According to ML-r2SCAN+rVV10 with HSE06 band edges, the tetragonal CdGeAs₂(100)/cubic GaSb(110) heterojunction has a VBO (CdGeAs₂ − GaSb) of -0.33 eV. According to an ML model of a learned potential, amorphous Sb73Ta16Ti11 oxynitride with 19% N has a ρ of 5.42 g/cm^3. According to ML-r2SCAN meta-GGA, a neutral oxygen vacancy (V_O) in RbAlTePt₃O₁₂ in #149 (O-rich) has an energy of formation of 1.28 eV. At the ML-r2SCAN meta-GGA level, a-La-Ti-Y-O (cation ratio La:Ti:Y = 65:30:5) (remark: a learned potential made the glass) shows a static relative permittivity of 24.2. At the ML-r2SCAN meta-GGA level, SrPt₅P₂ in #71 shows a ΔH_f of -0.72 eV atom⁻¹. According to ML-r2SCAN meta-GGA, Ba₂AuGa₇ in #99 has a plasma frequency of 4.42 eV. At the ML-DFT (PBEsol) level, Hf2IrN2 in I4/mmm shows a ΔH_f of -1.47 eV atom⁻¹. According to ML-r2SCAN+U and HSE06, Rb₇Tl₃Fe₄F₂₂ in #225 has a clamped-ion dielectric permittivity ε(∞) of 2.39. At the ML model of a learned potential level, a-Al-La-Ta-Si-O (cation ratio Al:La:Ta:Si = 59:19:13:9) shows a ρ of 4.50 g/cm^3. According to ML-r2SCAN meta-GGA, NaReF₆ in #121 has an effective hole mass of 20.3 m_e. According to ML-r2SCAN meta-GGA, KBi₅Nb₄O₁₈ in #8 has a ΔH_f of -2.20 eV atom⁻¹. According to ML-r2SCAN meta-GGA, the TiCu/β-Ga₂O₃(-201) interface has an interfacial energy of -3.35 J m-2.